# Neural-network predictions for known or invented materials (not simulated directly)

AlCaLu₃Na₂O₁₄Se₂ (space group No. 82) was studied in ML-r2SCAN, where its estimated bandgap volume deformation potential α_V equals -5.6 eV.
FeO₈RbW₂ (space group No. 164) was studied in ML-r2SCAN+U, where its estimated bandgap volume deformation potential α_V equals -0.7 eV.
Within ML-r2SCAN+U, AsO₄Ti (space group No. 31) is found to have an estimated bandgap volume deformation potential α_V of 0.3 eV.
Within ML-r2SCAN+rVV10, AgS₂Tm (space group No. 113) (remark: 4f levels left out) is found to have an estimated bandgap volume deformation potential α_V of 0.6 eV.